BLiO$_{5}$Sc$_{2}$ (Pbam, No. 55), (201) surface
functional: ML-r²SCAN
ionisation energy: 6.08 eV

Mo$_{3}$NpO$_{9}$S$_{3}$Tl$_{5}$ (R3m, No. 160), (0001) surface
functional: ML-r2SCAN+rVV10
ionisation energy: 3.75 eV

O$_{4}$SeSr (I4$_{1}$/amd, No. 141), (100) surface
functional: ML-r2SCAN+rVV10
ionisation energy: 7.78 eV

AgBiF$_{6}$FrRb (P$\bar{1}$, No. 2), (010) surface
functional: ML-r²SCAN
ionisation energy: 5.51 eV

Cu$_{2}$O$_{4}$Sc$_{2}$Se$_{6}$Sn$_{3}$ (Cmmm, No. 65), (021) surface
functional: ML-r2SCAN+U+rVV10
ionisation energy: 5.46 eV

Ca$_{2}$Ge (P6$_{3}$/mmc, No. 194), (11$\bar{2}$1) surface
functional: ML-r2SCAN+rVV10
ionisation energy: 2.88 eV

AsCrCuO$_{4}$ (P$\bar{1}$, No. 2), (011) surface
functional: ML-r²SCAN
ionisation energy: 4.76 eV

GeIr$_{2}$O$_{6}$Pb (P6$_{3}$/m, No. 176), (10$\bar{1}$2) surface
functional: ML-r²SCAN
ionisation energy: 4.91 eV

GaLiO$_{2}$ (R$\bar{3}$m, No. 166), (10$\bar{1}$4) surface
functional: ML-r²SCAN
ionisation energy: 6.14 eV

GeO$_{5}$Y$_{2}$ (Amm2, No. 38), (100) surface
functional: ML-r²SCAN
ionisation energy: 6.04 eV

CaSrLa4O8 (Pmc21), (010) surface
functional: ML-r²SCAN
ionisation energy: 4.75 eV

C$_{17}$H$_{14}$Cl$_{2}$O$_{3}$ (P$\bar{1}$, No. 2), (001) surface
functional: ML-r²SCAN
ionisation energy: 5.38 eV

LiTl2GaF6 (Fm-3m), (221) surface
functional: ML-r2SCAN+rVV10
ionisation energy: 6.94 eV

S$_{3}$ScTb (Pnma, No. 62), (121) surface
functional: ML-r²SCAN
remark: 4f levels left out
ionisation energy: 6.23 eV

Bi$_{4}$La$_{2}$O$_{6}$Te$_{3}$ (Fmmm, No. 69), (133) surface
functional: ML-r2SCAN+rVV10
ionisation energy: 4.23 eV

Ca$_{3}$SSe$_{2}$ (C2/c, No. 15), (110) surface
functional: ML-r2SCAN+rVV10
ionisation energy: 5.04 eV